Machine-learning estimates for materials that may not exist (not first-principles results)

Task: estimate the ML-r²SCAN with HSE06 band edges result for InGaP2(110) with a Nb3Pt overlayer (remark: this method failed a lab check).
Answer: electron barrier 0.8 eV

Task: estimate the ML-r²SCAN with HSE06 band edges result for OsO2 on 4H-SiC(000-1) (remark: this method failed a lab check).
Answer: electron barrier 1.6 eV

Q: What does ML-r²SCAN with HSE06 band edges give for Hf5Si3 on Si(111) (remark: this method failed a lab check)?
A: The electron barrier is 0.4 eV.

Q: What does ML-r²SCAN with HSE06 band edges give for Pd3Sn on InAs(001) (remark: this method failed a lab check)?
A: The electron barrier is -0.3 eV.

Task: estimate the ML-r²SCAN with HSE06 band edges result for InGaAs2(001) with a NbC overlayer (remark: this method failed a lab check).
Answer: electron barrier -0.2 eV

Q: What does ML-r²SCAN with HSE06 band edges give for AlGaN2(0001) with an YSb overlayer (remark: this method failed a lab check)?
A: The electron barrier is 1.4 eV.

Q: What does ML-r²SCAN with HSE06 band edges give for 6H-SiC(0001) with a ScRh overlayer (remark: this method failed a lab check)?
A: The electron barrier is 1.2 eV.

Q: What does ML-r²SCAN with HSE06 band edges give for CoSi on ZnO(10-10) (remark: this method failed a lab check)?
A: The electron barrier is -0.1 eV.

Task: estimate the ML-r²SCAN with HSE06 band edges result for Ga2AsP(001) with a Ta2Ni overlayer (remark: this method failed a lab check).
Answer: electron barrier 1.1 eV

Task: estimate the ML-r²SCAN with HSE06 band edges result for ZnO(0001) with an YIr overlayer (remark: this method failed a lab check).
Answer: electron barrier -0.5 eV

Task: estimate the ML-r²SCAN with HSE06 band edges result for 6H-SiC(000-1) with an YPt2 overlayer (remark: this method failed a lab check).
Answer: electron barrier 0.9 eV

Task: estimate the ML-r²SCAN with HSE06 band edges result for Zr2Pd on 3C-SiC(001) (remark: this method failed a lab check).
Answer: electron barrier 0.3 eV